Source of all values: a machine-learned model estimating the named method's output, not calculations or measurements. Some random noise has been added.

For the relaxed separation work for the gold(111)/titanium monosilicide (001) stack with B at a dose of 6.4e14 cm^-2 between the layers (remark: not checked against measurements), the ML-estimated r2SCAN value is 1.6 J/m2.
For the silver–hafnium complex (Ag_i–Hf_i) in θ-aluminum oxide (C2/m, monoclinic), we find the ML-estimated HSE06 association energy for neutral pair from neutral constituents (> 0 is attractive) to be 0.1 eV.
ML-estimated r2SCAN puts the best-site segregation energy for Zn at an interstitial site at an interface site in the zirconium monosilicide/germanium(001) stack (remark: an idealized interface) at -2.48 eV.
If ML-estimated r2SCAN is used for the platinum(111)/lanthanum oxide (0001) junction incorporating 9.6 atoms/nm² of F (remark: not checked against measurements), the resulting interfacial work of separation is about 1.1 J/m2.
Note that the ML-estimated HSE06 binding energy (positive if they attract) (between neutral defects) for a complex of a zirconium-on-molybdenum substitution and a vanadium interstitial defect in 2H-MoS2 (P63/mmc) is about 1.7 eV.
